Estimates, from a fitted model

For each compound: ML-estimated mean atomic volume [Å³]; ML-estimated bulk modulus K [GPa]; ML-estimated highest zone-center phonon frequency [cm-1]; ML-estimated linear thermal expansion coefficient [10⁻⁶/K]
Ag7KS4 21 50.1 289 23
H12Ir4MgO8 8.6 75 2406 17
IrNi6 11.5 212 286 11
AuLaSe3 25 50 223 15
Mo2P2Pd 14.2 202 489 10
SrMgV2O7 13.2 67 984 8.0
Na2PRb 27 23.0 189 34
BBaH5 12.0 26.1 2335 23
Cr3InS 15.3 107 401 13
Rb2MnO2 (space group Ibam) 20 39.4 487 22
KO12Te2V3 14.2 49.1 974 16
Cs3O11Pd3Pr3Te 17.9 69 671 15
S4VY 22 58 479 10
Rb2NaZn(CAs)6 26 17.7 1308 26
H7IN2O6S 11.5 16.8 3507 33
AlC4Cl4K3N2 23 14.2 1827 29